A fitted model's guesses for materials that may not exist (not first-principles results).

We ran ML-r2SCAN with HSE06 band edges on TiB2 on AlN(000-1) (remark: this method failed a lab check) and found that its E_c − E_F at the interface is 0.62 eV.

When the WC (10-10)/InSe (0001) [P-6m2] interface is calculated with ML-r2SCAN+rVV10 with HSE06 band edges (remark: this method failed a lab check), the E_c − E_F at the interface is 0.67 eV.

When a neutral Ca vacancy in Ca2PdGa3As4 (Pm) (Ca-rich) is calculated with ML-r2SCAN meta-GGA, the formation enthalpy is 3.67 eV.

When 1L TiS3 on a Cu (111) electrode is calculated with ML-r2SCAN+rVV10, the unrelaxed work of adhesion is 1.35 J/m2.

When a-ZnO-La2O3-GeO2 (29 mol% La2O3 and 5.2 mol% GeO2, balance ZnO) is calculated with ML-r2SCAN with HSE06's shift (remark: a learned potential made the glass; this method failed a lab check), the predicted E_g (Tauc) is 3.83 eV.

When the (011) surface of FrGa3P2S2 (Cmcm) is calculated with ML-r2SCAN+rVV10, the ionization energy is 4.91 eV.

We ran ML-r2SCAN+rVV10 on RbKCdBr4 (P21/m) and found that its hole effective mass is 1.42 m0.

When an amorphous SiO2–HfO2 dielectric stack incorporating a layer of Zr–Ge–O with cation fractions of 75% Zr and 25% Ge is calculated with ML-r2SCAN meta-GGA (remark: a learned potential made the glass; this method failed a lab check; the HfO2 is largely crystalline), the V_th shift is -0.095 V.

When P63mc CdS(10-10) on P-421m BaSe3(100) is calculated with ML-r2SCAN+rVV10 (remark: this method failed a lab check), the work of separation is 0.54 J/m2.

When interstitial C (C_i) diffusion in C24H22O4 (P-1) (ion charge: 2, path: the easiest) is calculated with ML-HSE06 on a learned potential's paths, the migration energy barrier is 0.81 eV.

We ran ML-r2SCAN meta-GGA on Zn4Hg2Ge6As9P3 (20-1) (C2) and found that its surface energy σ is 0.67 J/m2.

We ran ML-r2SCAN meta-GGA on Ti2Ta3Ru2N8 (P-6m2) and found that its predicted energy band gap is 0.00 eV.

When amorphous Ti0.8Hf0.2O1.45N0.36 on Si is calculated with ML-r2SCAN with hybrid band edges (remark: a learned potential made the glass; this method failed a lab check), the CBO (insulator relative to the semiconductor) is -0.04 eV.

We ran an ML model of the study of a defect (r2SCAN, against HSE06's band edges, with one trapped carrier's self-interaction removed) on a Nb_W center in DyCuW2O8 (P-1) (remark: further charges may be stable) and found that its defect formation energy at mid-gap under the most favorable growth conditions is 0.07 eV.

When BiAuO3 (P63/mmc) is calculated with ML-r2SCAN meta-GGA, the electronic dielectric permittivity ε_el (r2SCAN meta-GGA) is 7.66.

When Y6Nb4NiB6Rh (10-13) (P6/mmm) is calculated with an ML model of the study of adsorption in HSE06 (starting from r2SCAN's structures), the E_ads(O) from HSE06 is -3.18 eV.

We ran ML-r2SCAN meta-GGA on Rb3Ca2I2Br5 (I4/mmm) and found that its modulus of elasticity in shear is 7.7 GPa.

We ran ML-HSE06 with spin–orbit coupling on In0.25Al0.75As/In0.3125Al0.6875As0.3125P0.6875 on InP(001) (remark: this method failed a lab check) and found that its conduction band discontinuity ΔE_c (positive if higher in the second layer) is -0.23 eV.

When Sr16Zr7Ge15Se4S35 (P-1) is calculated with ML-r2SCAN meta-GGA, the static dielectric constant κ is 26.4.

We ran ML-r2SCAN meta-GGA on the Cu(Cd) alloy at 450 K and found that its ΔG_seg at grain boundaries is -0.52 eV.

When a film of V2MoO8 (010) on AgAuF4 (100) is calculated with ML-r2SCAN+rVV10 (remark: this method failed a lab check), the work of separation is 0.83 J/m2.

When In0.125Al0.875As/In0.1875Ga0.8125P0.8125Sb0.1875 on In0.125Ga0.875P(110) is calculated with ML-HSE06 with spin–orbit coupling (remark: this method failed a lab check), the valence band discontinuity ΔE_v (positive if higher in the first layer) is -0.38 eV.

We ran an ML model of a dielectric-dependent hybrid with spin–orbit coupling on the junction between KTa0.25Sb0.75O3 and LaGaO3 grown on GdScO3(001) (remark: this method failed a lab check) and found that its conduction band discontinuity ΔE_c (positive if higher in the second layer) is 3.12 eV.

We ran ML-HSE06 hybrid DFT on Cd2Sn2As3P (Cm) and found that its predicted energy band gap is 0.39 eV.